Task: estimate the ML-r2SCAN+rVV10 result for KCu3SeS (P3m1).
Answer: effective mass of electrons 0.45 m_0

Q: What does ML-r2SCAN+rVV10 give for triclinic Na₃Y₃Mg₂Tl₆Cl₂₂ (P1)?
A: The effective mass of electrons is 1.93 m_0.

Q: What does ML-r2SCAN+rVV10 give for AsO2 (C2/m)?
A: The effective mass of electrons is 0.79 m_0.

Task: estimate the ML-r2SCAN+U result for monoclinic NbMo₂O₈ (Cm).
Answer: effective mass of electrons 1.47 m_0

Q: What does ML-r2SCAN give for triclinic LaAlGaCuSe₄ (P1̄)?
A: The effective mass of electrons is 0.78 m_0.

Q: What does ML-r2SCAN give for hexagonal GdHPo (P6̄m2)?
A: The effective mass of electrons is 1.03 m_0.

Q: What does ML-r2SCAN+rVV10 give for orthorhombic Sr₄Sb₂Te (Cmcm)?
A: The effective mass of electrons is 0.40 m_0.

Q: What does ML-r2SCAN+rVV10 give for monoclinic Pb₇Sb₂F₂₀ (P2₁/m)?
A: The effective mass of electrons is 1.56 m_0.

Q: What does ML-r2SCAN+U give for monoclinic Li₂CoCrO₄ (P2/m)?
A: The effective mass of electrons is 1.94 m_0.

Task: estimate the ML-r2SCAN result for orthorhombic Pa₂GeO₆ (Pmn2₁).
Answer: effective mass of electrons 19.6 m_0

Task: estimate the ML-r2SCAN+rVV10 result for monoclinic In₃Al₃SiS₈ (C2).
Answer: effective mass of electrons 0.60 m_0

Q: What does ML-HSE06 with spin-orbit coupling where it matters, over all directions give for monoclinic Zn₃Cd₃Si₇O₂₀ (C2/m)?
A: The effective mass of electrons is 0.47 m_0.

Task: estimate the ML-r2SCAN result for monoclinic SrPtV₂O₈ (C2/m).
Answer: effective mass of electrons 1.91 m_0

Task: estimate the ML-r2SCAN+U result for orthorhombic FrMnVF₆ (Imma).
Answer: effective mass of electrons 11.2 m_0

Q: What does ML-r2SCAN, without spin-orbit coupling, over all directions give for LaYScInO6 (C2)?
A: The effective mass of electrons is 0.56 m_0.

Q: What does ML-r2SCAN+rVV10 give for tetragonal CsLiCa₂As₂ (P4mm)?
A: The effective mass of electrons is 0.47 m_0.